Machine-learning estimates, not calculations

## monoclinic HfO2 [P21/c], complex of Mo occupying one Hf site and substitutional C on the O site at nearest-neighbour separation
surrogate HSE06 results
remark: shallow levels aren't counted
energy of the +8/+6 transition above the valence band top: 1.31 eV

## C [Fd-3m], Ni at a site normally held by C paired with an interstitial F atom at nearest-neighbour distance
estimated HSE06 results
remark: shallow levels aren't counted
energy of the -2/-3 transition above the valence band top: 4.78 eV

## alpha-quartz SiO2 [P3221], nearest-neighbour configuration of Cu at an interstitial site and Cd at a site normally held by Si
ML-HSE06 results
remark: shallow levels aren't counted
(-1/-3) level measured from the valence band maximum: 7.35 eV

## beta-Ga2O3 [C2/m], Al_Ga-Te_O complex
ML-predicted HSE06 results
remark: shallow levels aren't counted
location of ε(+2/0) above the valence band edge: 1.65 eV

## w-AlN, nearest-neighbour configuration of a single Ni atom replacing Al and P occupying one Al site
ML-predicted HSE06 results
remark: shallow levels aren't counted
(-1/-2) level measured from the valence band maximum: 5.02 eV

## 2H-MoS2 [P63/mmc], Y on Mo's site next to interstitial Cu
surrogate HSE06 results
remark: shallow levels aren't counted
0/-1 charge-state transition energy above the VBM: 0.28 eV

## hexagonal La2O3, Nb on La's site next to Y on La's site
estimated HSE06 results
remark: shallow levels aren't counted
thermodynamic charge transition level (0/-1) from the valence band: 4.93 eV

## wurtzite BeO, Mg on the Be sublattice adjacent to C at an interstitial site
surrogate HSE06 results
remark: shallow levels aren't counted
transition level above valence band (0/-1): 6.16 eV

## θ-Al2O3, nearest-neighbour pair of Ca on the Al sublattice and the C_O substitutional defect
ML-estimated HSE06 results
remark: shallow levels aren't counted
energy of the -2/-3 transition above the valence band top: 5.27 eV

## monoclinic ZrO2, In on Zr's site next to La on Zr's site
surrogate HSE06 results
remark: shallow levels aren't counted
0/-2 charge-state transition energy above the VBM: 1.31 eV

## wurtzite GaN, F_N-Lu_Ga pair
estimated HSE06 results
remark: shallow levels aren't counted
transition level for +2/0 relative to the VBM: 2.54 eV

## β-Si3N4, Ti atom occupying a Si site next to a K interstitial
surrogate HSE06 results
remark: shallow levels aren't counted
0/-1 thermodynamic level (from VBM): 4.41 eV

## rutile SnO2, nearest-neighbour pair of substitutional Be on the Sn site and the As_Sn substitutional defect
surrogate HSE06 results
remark: shallow levels aren't counted
energy of the +1/0 transition above the valence band top: 0.82 eV

## zinc-blende ZnSe, 1NN complex of Cu substituting for Zn with a single O atom replacing Se
ML-estimated HSE06 results
remark: shallow levels aren't counted
+1/0 level, VBM-referenced: 0 eV

## zinc-blende GaSb [F-43m], nearest-neighbor pair of a Be atom at an interstitial site and O substituting for Sb
estimated HSE06 results
remark: shallow levels aren't counted
thermodynamic +1/-1 level above the valence band: 0.59 eV

## 4H-SiC, F on Si's site next to S on C's site
ML-estimated HSE06 results
remark: shallow levels aren't counted
+1/-1 charge-state transition energy above the VBM: 1.99 eV

## zinc-blende InP [F-43m], indium vacancy next to a potassium atom at an interstitial site
ML-predicted HSE06 results
remark: shallow levels aren't counted
transition level above valence band (+1/0): 0.22 eV

## diamond-cubic Ge [Fd-3m], Na replacing a Ge atom next to substitutional Si on the Ge sublattice
ML-predicted HSE06 results
remark: shallow levels aren't counted
ε(-1/-2) − E_V: 0.54 eV

## zinc-blende SiGe [F-43m], F_Si substitution next to a P atom occupying a Si site, an ordered alloy
estimated HSE06 results
remark: shallow levels aren't counted
thermodynamic charge transition level (+1/0) from the valence band: 0.45 eV

## bulk hexagonal BN, nearest-neighbor pair of P replacing a B atom and a N_B substitution
ML-predicted HSE06 results
remark: shallow levels aren't counted
(+1/0) level measured from the valence band maximum: 3.15 eV

## MgO [Fm-3m], interstitial Cu next to interstitial Ni
ML-HSE06 results
remark: shallow levels aren't counted
ε(+2/+1) − E_V: 3.56 eV

## zircon, ZrSiO4, magnesium replacing a zirconium atom next to a Mn_i interstitial
ML-HSE06 results
remark: shallow levels aren't counted
+2/+1 charge-state transition energy above the VBM: 1.38 eV

## HfZrO4 [Pc], B on the Zr site next to a Sc_Zr substitution, an ordered alloy
estimated HSE06 results
remark: shallow levels aren't counted
ε(+1/0) − E_V: 0.71 eV

## 2H-WS2, nearest-neighbor pair of Ti at a W site and O at a S site
ML-estimated HSE06 results
remark: shallow levels aren't counted
-1/-2 thermodynamic level (from VBM): 0.71 eV